ML-DFT-HSE06 gives Mg2 O7 Ta2 (C2/m) an optical permittivity ε$_{opt}$ of 3.2.
ML-DFT-HSE06 predicts that silicon ditelluride (Ibam) has an optical permittivity ε$_{opt}$ of 6.9.
ML-DFT-HSE06 predicts that Na2 Se6 Sn1 Te1 (P2$_{1}$/c) has an optical permittivity ε$_{opt}$ of 9.
ML-r2SCANh gives O3 Rb3 Ru1 (Cmcm) an optical permittivity ε$_{opt}$ of 3.2.
ML-HSE06, on the structure from r2SCAN+rVV10 gives N1 P1 S1 (P2$_{1}$3) a high-frequency dielectric constant (HSE06) of 4.7.
ML-DFT-HSE06 predicts that C4 Cu1 K3 O4 (F$\bar{4}$3m) has an optical permittivity ε$_{opt}$ of 2.5.
ML-DFT-HSE06 predicts that Ca2Mg3Cr5Rh5Se20 (P4122) has an optical permittivity ε$_{opt}$ of 9.
ML-DFT-HSE06 gives F1 Hf1 O4 V1 (C2/m) an optical permittivity ε$_{opt}$ of 3.7.